Surrogate-model predictions

P213 RhSi(100) on I41/amd ZrSiO4(110) | surrogate r2SCAN+rVV10 (remark: this method failed a lab check: work of separation) | ideal work of separation (W_sep) 0.7 J/m^2
ScB₁₂(111) [Fm-3m]/Fe₂O₃(0001) [R-3c] interface | surrogate r2SCAN+rVV10 (remark: this method failed a lab check: work of separation) | ideal work of separation (W_sep) 2.4 J/m^2
In(001) [I4/mmm]/IrO₂(100) [P4₂/mnm] interface | surrogate r2SCAN+rVV10 | ideal work of separation (W_sep) 2.3 J/m^2
P21/c Pd7Se2(100) on P42/mnm TiO2(101) | surrogate r2SCAN+rVV10 (remark: this method failed a lab check: work of separation) | ideal work of separation (W_sep) 1 J/m^2
Pm-3m ScPt(111) on P63/mmc K3Sb(0001) | surrogate r2SCAN+rVV10 (remark: this method failed a lab check: work of separation) | ideal work of separation (W_sep) 0.9 J/m^2
Pnma PdSi(101) on Pm-3m Po(100) | surrogate r2SCAN+rVV10 | ideal work of separation (W_sep) 1.2 J/m^2
Pm-3m LuMg(110) on P42/mnm FeGa3(001) | surrogate r2SCAN+rVV10 (remark: this method failed a lab check: work of separation) | ideal work of separation (W_sep) 2.8 J/m^2
Pt₂Ge₃(201) [Pnma]/MgCu₂(100) [Fd-3m] interface | surrogate r2SCAN+rVV10 | ideal work of separation (W_sep) 2.4 J/m^2